At the ML-DFT (r2SCAN) level, RbNaF2 in C2/c shows a maximum ωLO(Γ) of 391 1/cm.